# Properties predicted by machine learning

ML-r2SCAN+U run on CuMn2(PO4)2 [C2/m, no. 12] finished: volume = 11.9 Å³ per atom
ML-r2SCAN meta-GGA run on Cu7Mg(P2F7)4 [C2, no. 5] finished: volume = 15.8 Å³ per atom